# Approximate values from a learned model for real and hypothetical materials (not first-principles results)

Sr2Tb12Y24Co18Si (P-4m2), (001) surface by ML-r2SCAN => work function 2.68 eV
CoPt (001) [P4/mmm] on ZnSiN2 (010) [Pna2_1] by ML-r²SCAN+rVV10 with HSE06 band edges (remark: this method failed a lab check) => electron barrier 2.37 eV
film of AgMg (110) on molybdenum disilicide-type WSi2 (001) by ML-r²SCAN+rVV10 (remark: this method failed a lab check) => work of separation 2.27 J/m²
Y3GaN (Pm-3m) by ML-r2SCAN => phonon-limited resistivity at 300 K 28.4 μΩ cm